Surrogate-model predictions for possibly hypothetical materials (not first-principles results).

When orthorhombic YCu3O2(SO3)2Cl in Pmmn, No. 59 is calculated with ML-r²SCAN, the elastic constant (C11) is 149 GPa.
When Zr12V3NiPd14 in P4/mmm is calculated with ML-r²SCAN, the elastic constant (C11) is 199 GPa.
We ran ML-r²SCAN on orthorhombic BaYCo2Ge4 in Ama2, No. 40 and found that its elastic constant (C11) is 136 GPa.
We ran ML-r²SCAN on CaLaIr2Pd in Imm2 and found that its elastic constant (C11) is 183 GPa.
When tetragonal Ca7Y14InP9O7 in I4/mmm, No. 139 is calculated with ML-r²SCAN, the elastic constant (C11) is 174 GPa.
We ran ML-r²SCAN on cubic Sr3Al2Si3O12 in Ia-3d, No. 230 and found that its elastic constant (C11) is 287 GPa.
We ran ML-r2SCAN+U on CaCoMnWO6 in P1 and found that its elastic constant (C11) is 234 GPa.
We ran ML-r²SCAN on tetragonal Zr2Mn3Al3Fe4 in P4/mmm, No. 123 and found that its elastic constant (C11) is 175 GPa.